CuPt3Si4 in #191; ML-r²SCAN; formation energy from the elements: -0.4 eV per atom
SrFeP2O7 in #14, at T = 300 K; ML-r2SCAN+U; κ_lat without phonon-isotope scattering: 2.3 W m-1 K-1
Co6CuP4 in #187, Cu–P antisite pair, charge: 0; ML-r²SCAN; close anti-site pair energy: 1.9 eV
FeTe3O7Cl in #14, at T = 300 K; ML-r2SCAN+U; κ_lat without phonon-isotope scattering: 1.7 W m-1 K-1
ordered Al0.875Ga0.125Pt3 in #25; ML-PBEsol+SOC; intrinsic resistivity at 300 K: 42 uOhm cm
amorphous Fe61Co29Si10; ML-r²SCAN (remark: a learned potential made the glass; the modulus is about 15% above a fully relaxed glass's); E: 159 GPa
RbLiSb in #139; ML-r2SCAN+rVV10; hole effective mass: 0.8 mₑ
ZnCo3F8 in C222; ML-r2SCAN+U; shear modulus: 23 GPa
Ga2O3 in Cc, Ga migration by the vacancy mechanism, charge: 3, path: the easiest; ML-HSE06 on a learned potential's paths; E_mig: 1.2 eV
CoRhAs in #129, neutral rhodium monovacancy (V_Rh), in the rhodium-rich limit; ML-r²SCAN; formation enthalpy: 0.6 eV
Mn(TaO3)2 in #14; ML-r2SCAN+U (remark: without LO-TO splitting); maximum zone-center phonon frequency (no LO-TO splitting): 887 cm^-1
Bi6TiO14 in #155; ML-r²SCAN; predicted E_gap: 0.9 eV